{"compound": "P41212 TeO2(110) on P42/nmc ZrO2(100)", "method": "ML-r2SCAN+rVV10 with HSE06 band edges", "valence offset (film less substrate) [eV]": 0.88}
{"compound": "Mn₅Si₃/Si (100)", "method": "ML-r2SCAN with HSE06 band edges", "remark": "this method failed a lab check", "electron barrier [eV]": 0.54}
{"compound": "ZnTm₂Se₄", "space_group": "Fd-3m", "system": "T = 300 K", "method": "ML-r²SCAN", "isotopically pure lattice thermal conductivity [W/(m K)]": 4.6}
{"compound": "Ta (110)/Ca₂ZnN₂ (001) contact", "method": "ML-r2SCAN+rVV10 with HSE06 band edges", "remark": "this method failed a lab check", "electron barrier [eV]": 0.56}
{"compound": "Cr₃Mo/amorphous ZrO₂ stack", "method": "ML-r²SCAN", "remark": "a learned potential made the glass", "unrelaxed work of separation [J/m²]": 3.18}
{"compound": "Zr (10-11)/GaPO₄ (10-12) contact", "method": "ML-r2SCAN+rVV10 with HSE06 band edges", "remark": "this method failed a lab check", "electron barrier [eV]": 1.36}
{"compound": "ordered Rb₀.₅K₂.₅Bi", "space_group": "P3m1", "method": "ML-r2SCAN and r2SCAN+rVV10", "static dielectric constant": 12.4}
{"compound": "Na₆CoSe₄", "space_group": "P6₃mc", "method": "ML-r2SCAN+rVV10", "remark": "without LO-TO splitting", "highest zone-center phonon frequency [cm-1]": 239}
{"compound": "CuCoIn", "space_group": "I4mm", "method": "ML-r²SCAN", "estimated band gap [eV]": 0.00}
{"compound": "LuCeMgSnO6", "space_group": "P-1", "method": "an ML model of an optimally tuned hybrid with spin-orbit coupling", "estimated band gap [eV]": 4.16}
{"compound": "largely disordered Zr₃Cr/amorphous ZrO₂ stack", "method": "ML-r²SCAN", "remark": "a learned potential made the glass; this method failed a lab check", "effective work function [eV]": 3.62}
{"compound": "C6H4O2N2", "space_group": "P-1", "method": "ML-r2SCAN+rVV10", "bulk modulus [GPa]": 15.3}
{"compound": "AuAl₂ (111)/ML h-BN", "method": "ML-r2SCAN+rVV10", "unrelaxed work of separation [J/m²]": 0.30}
{"compound": "TiFe₅Co₆", "space_group": "Cmmm", "system": "Vac(Ti)×, at the Ti-rich extreme", "method": "ML-r²SCAN", "formation energy [eV]": 3.16}
{"compound": "C₂H₂F₅N₃S", "space_group": "P2₁/c", "method": "ML-r2SCAN+rVV10", "mean electron effective mass [m_e]": 7.6}
{"compound": "TiV/amorphous ZrO₂ stack, with 2 interfacial O atoms per nm²", "method": "ML-r²SCAN", "remark": "a learned potential made the glass; this method failed a lab check", "effective work function [eV]": 3.68}
{"compound": "In (001)/ML h-BN", "method": "ML-r2SCAN+rVV10 with HSE06 band edges", "remark": "this method failed a lab check", "electron barrier [eV]": 2.61}
{"compound": "Ta (100)/GaAs (111)A junction, fit 3", "method": "ML-r2SCAN+rVV10", "remark": "this method failed a lab check", "work of separation [J/m²]": 3.23}
{"compound": "FeGeF7", "space_group": "C2221", "method": "ML-r2SCAN+U", "shear modulus [GPa]": 38.0}
{"compound": "FrRa₂SiO₄F(112) slab", "space_group": "I4/mcm", "method": "ML-r²SCAN", "ionization energy [eV]": 3.09}
{"compound": "Rb₂Ac₂Al₃Si₄P₁₁", "space_group": "C2/c", "method": "ML-r2SCAN+rVV10", "estimated band gap [eV]": 1.19}
{"compound": "Pb₆CdUO₁₀(011) slab", "space_group": "C222₁", "system": "from the bulk band edges", "method": "ML-HSE06", "ionization energy [eV]": 5.72}
{"compound": "CsBaCrS3", "space_group": "Cm", "method": "ML-r2SCAN+rVV10", "shear modulus [GPa]": 14.3}
{"compound": "BaSnO₃/Sr₀.₅Pb₀.₅Zr₀.₅Ge₀.₅O₃ heterojunction, pseudomorphic on LaInO₃(001)", "method": "an ML model of a dielectric-dependent hybrid with spin–orbit coupling", "remark": "this method failed a lab check", "hole barrier from the first layer into the second [eV]": -1.21}